# Surrogate-model predictions for materials that may not exist (not calculations)

| compound | symmetry | system | functional | result |
|---|---|---|---|---|
| monoclinic In(SeH)Se | Pc, #7 | - | ML-r2SCAN+rVV10 | isotope-pure κ$_{ph}$ at room temperature, averaged over directions (BTE, r2SCAN) 2.35 W/m-K |
| orthorhombic SrBeTe$_{2}$ | Pna2$_{1}$, #33 | for T = 300 K | ML-r2SCAN+rVV10 | lattice thermal conductivity κ$_{pure}$ of isotopically pure material 1.33 W/m-K |
| Li5In9P4S10 | P3221 | at 300 K | ML-DFT-r2SCAN | lattice thermal conductivity κ$_{pure}$ of isotopically pure material 3.6 W/m-K |
| CdGaAsSe | R3m | at 300 K | ML-r2SCAN+rVV10 | lattice thermal conductivity κ$_{pure}$ of isotopically pure material 8.9 W/m-K |
| La₄Dy₄AgCu₂AuTe₆Se₆ | Pm, no. 6 | - | ML-r2SCAN+rVV10 | isotope-pure κ$_{ph}$ at room temperature, averaged over directions (BTE, r2SCAN) 0.83 W/m-K |
| tetragonal ordered Mg$_{0.75}$Zn$_{0.25}$S | I-42m, #121 | - | ML-DFT-r2SCAN | isotope-pure κ$_{ph}$ at room temperature, averaged over directions (BTE, r2SCAN) 17.4 W/m-K |
| tetragonal Sc$_{7}$YO$_{12}$ | I-4m2, #119 | for T = 300 K | ML-DFT-r2SCAN | lattice thermal conductivity κ$_{pure}$ of isotopically pure material 8.1 W/m-K |
| NaVTeO6 | P-31c | temperature: 300 | ML-DFT-r2SCAN | isotope-pure κ$_{ph}$ at room temperature, averaged over directions (BTE, r2SCAN) 4.1 W/m-K |
| monoclinic Ac$_{2}$N$_{2}$S | C2/c, #15 | for T = 300 K | ML-DFT-r2SCAN | lattice thermal conductivity κ$_{pure}$ of isotopically pure material 3.3 W/m-K |
| monoclinic Na$_{3}$Lu(PO$_{4}$)$_{2}$ | P2$_{1}$/m, #11 | for T = 300 K | ML-DFT-r2SCAN | lattice thermal conductivity κ$_{pure}$ of isotopically pure material 1.38 W/m-K |
| orthorhombic Lu$_{2}$Sn$_{7}$GeSe$_{16}$O$_{3}$ | Immm, #71 | - | ML-DFT-r2SCAN | isotope-pure κ$_{ph}$ at room temperature, averaged over directions (BTE, r2SCAN) 1.30 W/m-K |
| monoclinic ZnIn$_{2}$SiN$_{4}$ | P2$_{1}$/c, #14 | for T = 300 K | ML-DFT-r2SCAN | lattice thermal conductivity κ$_{pure}$ of isotopically pure material 21.1 W/m-K |